Machine-learning estimates, not calculations

| Crystal | Symmetry | Case | Theory | Result |
|---|---|---|---|---|
| cubic yttrium oxide | - | Ca_Y-W_Y complex | estimated HSE06 hybrid DFT | pair binding energy for (Ca_Y-W_Y)^3- formed from Ca_Y^1- + W_Y^2- (isolated defects minus complex) -0.39 eV |
| low quartz (silica) | - | C_Si-Li_i complex | ML-estimated HSE06 hybrid DFT | pair binding energy for Fermi level at the valence band maximum (isolated defects minus complex) -0.51 eV |
| HfZrO4 | Pc | P on Zr's site next to interstitial O, an ordered alloy | ML-estimated HSE06 hybrid DFT | pair binding energy for (P_Zr-O_i)^5- formed from P_Zr^3- + O_i^2- (isolated defects minus complex) 0.11 eV |
| bixbyite indium oxide | - | Ag_In-V_O complex | ML-estimated HSE06 hybrid DFT | pair binding energy for Fermi level in the middle of the gap (isolated defects minus complex) 2.16 eV |